compound	symmetry	system	functional	remark	result
La2NiGeO6	P21/c	-	ML-r2SCAN+U shifted to the HSE06 gap	-	direct absorption onset at α = 1 μm⁻¹ 5.22 eV
Ca4Pt	I41/amd	-	ML-r2SCAN	-	elastic constant C13 19 GPa
orthorhombic Ni₂Mg₂Ba₅	No. 64	-	ML-r2SCAN	-	plasmonic FOM (−Re ε/Im ε) at 633 nm 0.37
tetragonal GaZn₂HfCu	No. 123	-	ML-r2SCAN	-	solar energy absorption of an opaque layer 41.9 %
tetragonal Mo₂CrScSe₄S₄	No. 118	-	ML-r2SCAN+rVV10 shifted to the HSE06 gap	-	refractive index n in the crystallographic c direction at λ = 589 nm 3.50
Hg3F8	P21/c	-	ML-r2SCAN and HSE06	-	birefringence Δn 0.323
Ru4Ge3P	Pm	-	ML-r2SCAN	-	elastic constant C33 336 GPa
triclinic AlAsSeS₃	No. 1	evaluated at temperature T = 300 K	ML-r2SCAN	-	ω at 90% κph accumulation 115 1/cm
monoclinic Sr₂SiTe₂O₂	No. 11	-	ML-r2SCAN+rVV10 and r2SCAN	-	polaron mass for holes 0.88 mₑ
tetragonal Al₃AgAs₂Se₂	No. 115	evaluated at temperature T = 300 K	ML-r2SCAN	-	median phonon scattering time for heat-carrying modes 5.1 ps
tetragonal ordered Mg₀.₅Cd₀.₅O	No. 122	Cd-site vacancy, at the allowed chemical potentials that minimize its formation energy	ML-r2SCAN+rVV10 with HSE06 band edges	further charges may be stable	formation energy in the +2 charge state with the Fermi level at the valence band maximum 3.38 eV
RhVCu2	R-3m	-	ML-r2SCAN	-	D(EF) 0.551 per eV per atom